Estimated by a model fitted to DFT

ML-predicted r2SCAN run on HfSiO4, Ti in interstitial configuration in charge state +1, zircon-type finished: activation energy for migration = 0.66 eV
surrogate HSE06 run on ZnSe, +1 state of Nb_Zn bound to a nearest-neighbour Zn vacancy, zinc-blende finished: kinetic barrier to long-range diffusion = 1.75 eV
surrogate HSE06 run on HfO2 (space group Pca21), O at an interstitial site directly beside one Te atom in place of a host O atom finished: binding energy (positive if they attract) (Te_O(0) + O_i(-2) → Te_O–O_i(-2)) = 0.77 eV
ML-predicted HSE06 run on β-Ga2O3, Ca at a Ga site next to Ta at a Ga site finished: binding energy of the 0 complex = 0.53 eV
surrogate HSE06 run on baddeleyite (ZrO2), nearest-neighbor pair of Cd substituting for Zr and C substituting for O (remark: shallow levels aren't counted) finished: thermodynamic +1/0 level above the valence band = 3.43 eV
estimated HSE06 run on zinc-blende GaAs, Al_Ga-B_Ga pair finished: binding energy (positive if they attract) (Al_Ga(0) + B_Ga(0) → Al_Ga–B_Ga(0)) = -0.02 eV
estimated HSE06 run on HfZrO4 (space group Pc), Na substituting for Zr with K substituting for Zr as its nearest neighbour, an ordered alloy (remark: shallow levels aren't counted) finished: ε(0/-1) measured down from the conduction band edge = 4.36 eV
ML-HSE06 run on diamond-cubic Ge (space group Fd-3m), nearest-neighbour configuration of one B atom in place of a host Ge atom and the F interstitial finished: binding energy (positive if they attract) (B_Ge(-1) + F_i(+1) → B_Ge–F_i(0)) = 0.72 eV
estimated r2SCAN run on zinc-blende CdTe, substitutional S on the Te sublattice diffusing with a Te vacancy with charge 0 finished: migration barrier = 1.59 eV
ML-r2SCAN run on GaN (space group P63mc), migration of interstitial Mn, wurtzite, charge +3 finished: activation energy for migration = 1.35 eV
estimated r2SCAN run on GaP (space group F-43m), Cu(Ga) diffusing via V(Ga) [-5], zinc-blende finished: migration barrier = 1.99 eV
estimated r2SCAN run on SiC (space group F-43m), C-site Mn with an adjacent C vacancy, q = -2, 3C finished: kinetic barrier to long-range diffusion = 4.31 eV
ML-estimated HSE06 run on orthorhombic YF3, diffusing Sn interstitials [0] finished: diffusion barrier = 0.69 eV
estimated DFT-HSE06 run on alpha-quartz SiO₂, complex formed by an oxygen-site vacancy and vanadium in an interstitial position (remark: shallow levels aren't counted) finished: E(0/+) - E_VBM = 5.23 eV
surrogate HSE06 run on α-Al2O3, calcium substituting for aluminum paired with a nitrogen atom at an interstitial site finished: binding energy (positive if they attract) (Ca_Al(-1) + N_i(-1) → Ca_Al–N_i(-2)) = -0.28 eV
estimated HSE06 run on AlAs (space group F-43m), interstitial Br diffusion, zinc-blende, charge +1 finished: migration barrier = 1.34 eV